Sr<sub>3</sub>NiO<sub>4</sub> (I-43m), K<sub>i</sub> | an ML model of the study of a defect (r²SCAN, against HSE06's band edges, with one trapped carrier's self-interaction removed) (remark: further charges may be stable) | defect's formation energy in mid-gap, under the growth that favours it: 4.34 eV
GeTeSe (I4<sub>1</sub>/a), Te<sub>i</sub> | ML-r²SCAN with HSE06 band edges (remark: further charges may be stable) | transition level above valence band (+1/0): 0.48 eV
glassy Te-S-P (30 at.% S and 8 at.% P, balance Te) | ML-r²SCAN with HSE06's shift (remark: a learned potential made the glass; this method failed a lab check) | estimated Tauc gap: 0.63 eV
Nb2PdIn (Pmma) | ML-PBEsol + spin-orbit coupling | resistivity at 300 K: 29.8 μΩ cm